Properties predicted by machine learning (not first-principles results):

Q: What does ML-r2SCAN meta-GGA give for orthorhombic Sc₄PdGa₃ (Pmm2, #25)?
A: The ρλ along the most favorable axis is 11 ×10⁻¹⁶ Ω m².